Estimates, from a fitted model

Columns: ML-estimated bulk modulus B [GPa]; ML-estimated enthalpy of formation [eV/atom]
Rh₀.₅₈O₀.₄₂ (Fm3̄m, #225), 228, -0.49
Pd₅B₄, 185, -0.24
Sr₂MgCu₂(BiO₄)₂, 75, -1.9
SrYbC₄N₇ (P6₃mc, #186), 65, -0.59
TmP (Fm-3m), 99, -1.7
NbSN, 154, -1.1
BaGeS₂, 35.7, -1.4
NbAg3Te4, 20.6, -0.26
Ag3Ge, 98, 0.03
NaGaTi₂O₆, 123, -2.8
Na(SiRu)₂, 98, -0.43
EuP₃Ir, 124, -1.0
Er₂Ti₄N₆Sn, 185, -1.6
Zr₃Pt₃Bi₄, 123, -0.74
BNbSn, 162, -0.47
LaFeS₃, 75, -1.6
Mg₂ScSbO₆ (R3, #146), 166, -2.9
BaGd₄O₇, 120, -3.7
Sr₃N₂, 61, -0.70
GaO, 95, -2.0
GaSe₂, 29.6, -0.61
Pr₀.₁Ho₀.₉, 40.3, -0.08
Mg0.37Mn0.63Cr2O4 (Fd-3m), 199, -2.5
BaAs2F12, 18.0, -2.7